Neither calculated nor measured, every value below is a machine-learned model's estimate of what the named method would find. Some random noise has been added.

Evaluating the defect-pair binding energy for an adsorbed Mn atom and substitutional Hf on the W site in adjacent positions in the monolayer WS2 lattice (remark: all defects neutral) with surrogate HSE06 gives about 2.45 eV.
Entry for one Ag atom in an interstitial position in the first coordination shell of Ru occupying one Sn site in rutile SnO2: surrogate HSE06 neutral-pair binding energy = 2.1 eV.
For diamond with a single vacancy sitting right next to vanadium substituting for C, the surrogate HSE06 pair dissociation energy (energy needed to split the neutral pair into isolated neutral defects) is 7.9 eV.
System: the Ba-on-Sn substitution directly beside an extra Ni atom between lattice sites in SnO2 (P42/mnm); functional: surrogate HSE06; binding energy (separated minus paired, all defects neutral): 4.3 eV.
Method: surrogate HSE06; property: pair binding energy; structure: Sr on the In sublattice in the first coordination shell of the N interstitial in InP (F-43m) (remark: all defects neutral); value: 1.16 eV.
Surrogate HSE06 pairwise binding energy for the Ru-on-B substitution and an extra Ag atom between lattice sites on neighbouring sites in cubic BN (remark: all defects neutral): about 1.9 eV.
Density functional theory with surrogate HSE06 puts the defect-pair binding energy (all species neutral, positive for attraction) for a complex of interstitial F and Al on the Cu sublattice at nearest-neighbour separation in cuprite Cu2O at 3.0 eV.
Surrogate HSE06 predicts the binding energy (neutral pair relative to its separate neutral parts, positive if bound) for Si on the O sublattice directly beside Cr on the In sublattice in bixbyite In2O3 to be 1.0 eV.
Turning to the 1NN complex of Ge occupying one Zn site with the F_i defect in zinc-blende ZnS, the surrogate HSE06 defect binding energy (pair and separate parts all uncharged, positive means bound) amounts to 3.4 eV.
For C at a site normally held by S next to one P atom in place of a host W atom in monolayer WS2, surrogate HSE06 gives the pair binding strength (energy by which the neutral pair lies below its separate neutral constituents) as 1.99 eV.
For an interstitial W atom directly beside the Cl_O substitutional defect in rutile SnO2, we find the surrogate HSE06 defect binding energy (pair and separate parts all uncharged, positive means bound) to be about -1.3 eV.
